The following values are all machine-learning estimates of the named functional's results, rather than calculations or measurements. Some random noise has been added.

The surrogate HSE06 binding energy for the Te vacancy and the Si-on-Zn substitution on neighbouring sites in ZnTe (F-43m) (remark: all defects neutral) is 1.51 eV.
For the neutral complex binding energy of interstitial Co immediately neighbouring the C_O substitutional defect in HfO2 (P21/c), surrogate HSE06 yields 4.9 eV.
The surrogate HSE06 number for the defect-defect binding energy of zinc-blende CdTe containing Y occupying one Cd site and the Au_i defect as nearest neighbours (remark: all defects neutral) is 1.31 eV.
For reference, the surrogate HSE06 binding energy for a complex of Bi at a site normally held by P and an interstitial Sc atom at nearest-neighbour separation in InP (F-43m) (remark: all defects neutral) is 0.5 eV.
The table lists the surrogate HSE06 defect-defect binding energy for monolayer WS2 containing a single Br atom replacing S and In on the W sublattice as nearest neighbours (remark: all defects neutral) as 2.4 eV.
For the neutral-pair binding energy (positive when the pair is more stable than its separate neutral parts) of rutile TiO2 with one O atom in an interstitial position sitting right next to a single Pt interstitial, surrogate HSE06 yields about 1.9 eV.
For the S interstitial paired with the Hf_i defect at nearest-neighbour distance in In2O3 (Ia-3) (remark: all defects neutral), we find the surrogate HSE06 defect-defect binding energy to be 2.7 eV.
For the Sb_O substitutional defect as a nearest neighbour of a single Sc atom replacing Ge in GeO2 (P3121), the surrogate HSE06 neutral binding energy (referenced to the two isolated neutral defects, positive if pairing is favoured) is 2.9 eV.
Question: For Te substituting for S and the H_i defect in adjacent positions in the zinc-blende ZnS lattice, what is the defect binding energy (pair and separate parts all uncharged, positive means bound) in surrogate HSE06? Answer: 0.5 eV.
